These calculated values have been blurred a little, so none is exact.

The double donor level (+/2+) above Ev that approximate HSE06 assigns to Si on the Al site paired with Hf on the Al site (Si_{Al}–Hf_{Al}) in AlN is 4.47 eV.
The binding energy of the complex (neutral defects, > 0 is attractive) that approximate HSE06 assigns to a S-site vacancy paired with Cl on the S site (V_{S}–Cl_{S}) in molybdenite (MoS2) (P63/mmc, hexagonal) is 0.52 eV.
In the case of oxygen substituted for nitrogen at the interface of Al0.25Ga0.75N grown on GaN(0001) (incorporated dose: 2.85x10^14 at/cm2), the E(N site, 2nd GaN atomic layer) − E(main interface site) from approximate HSE06 is 0.0 eV.
The table lists the approximate r²SCAN+rVV10 with HSE06 band edges VBM of Ca(OH)2 relative to BN for BN on Ca(OH)2 (remark: this method failed a lab check: barrier for holes) as about 1.0 eV.
For reference, the approximate HSE06 highest TS energy among impurity hops for Y-vacancy-assisted migration of Y-site Fe in Y2O3 (Ia-3, cubic, bixbyite, 3- charge state, unpaired electrons: 5) is about 2.2 eV.
For the binding energy of the complex (P_{Si}⁺ + vanadium_{Si}⁻ -> (P_{Si}-vanadium_{Si})⁰, > 0 is attractive) for vanadium on the Si site paired with P on the Si site in 4H-SiC, the approximate HSE06 value is 0.82 eV.
Turning to Al on Si's site next to Al on Si's site in ZrSiO4 (I41/amd), the approximate HSE06 binding energy of the complex (neutral defects, > 0 is attractive) amounts to about 0.77 eV.
In approximate HSE06, the migration energy (Em) for three-dimensional transport associated with Sn migration by the vacancy mechanism in ZnS (F-43m, zinc-blende, on Zn's site, paired with a vacancy of Zn, charge 0) is 1.11 eV.
